# Estimates from a network trained on simulations for real and hypothetical materials (not first-principles results)

Ba2Ru2B2C (#12); ML-r2SCAN meta-GGA; unscreened free-carrier plasma energy ħω_p: 2.9 eV
amorphous Sn44In25Zn17Al14 oxide; ML-r2SCAN+rVV10 (remark: a learned potential made the glass); mean bond length: 2.05 angstrom
La6AgGa5 (#71); ML-r2SCAN meta-GGA; ε_2^inter(0.5 eV): 35
NiSr3Zr2Ti2O12 (#160); ML-r2SCAN + SOC; magnitude of the valence-band spin splitting: 0.0 meV